Machine-learning estimates, not calculations

Compound	Space group	Case	Method	Remark	Result
α-Al2O3	-	substitutional O on the Al site in the first coordination shell of the Cu_i defect	ML-estimated HSE06	shallow levels aren't counted	location of ε(-4/-5) above the valence band edge 8.06 eV
wurtzite AlN	P63mc	Hf on Al's site next to Nb on Al's site	ML-estimated HSE06	shallow levels aren't counted	+3/+2 level, VBM-referenced 2.28 eV
diamond cubic Si	Fd-3m	Sb on Si's site next to interstitial Cu	estimated HSE06	shallow levels aren't counted	+2/+1 thermodynamic level (from VBM) 0.63 eV
4H-SiC	-	Au on C's site next to Sc on Si's site	estimated HSE06	-	binding energy evaluated at the conduction band's bottom -0.53 eV
baddeleyite-type HfO2	-	complex of an As_O substitution and a H atom at an interstitial site	ML-predicted HSE06	shallow levels aren't counted	location of ε(+8/+6) above the valence band edge 0.63 eV
β-Ga2O3	-	interstitially diffusing B with charge -1	estimated HSE06	-	long-range migration barrier 1.64 eV